Estimates, from a fitted model

Columns: ML-estimated Debye temperature [K]; ML-estimated highest phonon frequency [cm⁻¹]; ML-estimated heat conductivity [W/m·K]; ML-estimated volume per atom V₀ [Å³]
Ni0.9Co0.1S2 (Pa-3, no. 205) is 425 467 4.62 15.4
Sb6Se17Sr6 is 196 210 0.64 28
K8Ni5 is 140 262 14.4 39
AlORhS2 is 391 629 5.6 14.8
Ba0.79Sr0.21Al2O4 is 449 946 2.56 14.3
ordered CrAs0.5P0.5 is 461 384 5.7 13.8
Br6PrRu is 143 253 0.57 30
HfMoTiVZr is 244 285 12.8 18.4